Calculated results with some random noise added

{"compound": "ferroelectric orthorhombic hafnia", "system": "defect pair of a strontium substitutional on hafnium and a strontium substitutional on hafnium", "method": "approximate HSE06", "binding energy (Sr(Hf)′ + Sr(Hf)^{×} → (Sr(Hf)-Sr(Hf))′, > 0 is attractive) [eV]": 0.4}
{"compound": "lanthana", "space_group": "P-3m1, #164", "system": "interstitial tantalum diffusion, hexagonal, +5 charge state", "method": "approximate r²SCAN", "Em in the (0 0 1) plane [eV]": 1.99}